Estimates, from a fitted model

For each compound: ML-estimated band-gap energy [electron-volts]; ML-estimated enthalpy of formation [eV/atom]
CsCrSe2O6: 3.12 -1.56
Bi4Ti(SeO)4: 0.52 -1.15
Bi4V3RbO12: 1.65 -1.92
Be0.98Zn0.02Ni5O6: 3.93 -1.52
Dy0.04Ce0.96HSe: 1.72 -1.63
Cu1.4Zn0.6GeSe3: 1.31 -0.42
Cu2ZnSn0.28Ge0.72S4: 1.93 -0.57
NaCl0.9Br0.1: 7.91 -2.10
Dy8Sb2S15: 2.03 -1.88
GaTb4SbSe9: 1.51 -1.56
YNdP4O13: 7.65 -3.05
Si0.084Ge0.8019Sb0.0891Sn0.025: 0.66 0.02
Ca2Zn0.9Cd0.1N2: 1.64 -0.79
CuScCs2H2Br5: 3.09 -1.48
Sb0.98GaAs0.02: 0.66 -0.22
CaTi0.85Zr0.15B2O6: 3.97 -3.08
Sb1.96Si0.04Te3: 0.32 -0.13
Zn0.95S0.95Ga0.05As0.05: 3.15 -1.00
HgCsSbS3: 2.30 -0.63
Aea2 FeCe4AsO9: 2.36 -3.11
BaRb2P2Se6: 2.89 -1.08
Pnma Sr2As3S5O18: 5.24 -1.77
ZrS1.5Te1.5: 0.89 -1.27
HgAg2GeSe4: 0.95 -0.23
Zn4NaP3: 1.44 -0.39
Te0.02As1.98S6CuBi: 1.17 -0.22
WAlRb2Br9: 2.01 -1.30
CuCr1.31Ti0.69S4: 0.48 -0.99
Mo2BiEuO9: 3.06 -2.28
AgBiPbS0.15Se2.85: 0.37 -0.33
Fe2Ag8O7: 1.39 -0.62
Cs4Ge0.3Sn0.7P4Se12: 1.95 -0.70